Predictions of a model fitted to DFT for materials that may not exist (not simulated directly)

Q: What does ML-r²SCAN+rVV10 give for Ta0.13Sb0.07Se0.8 glass (remark: a learned potential made the glass)?
A: The density is 5.13 g/cm³.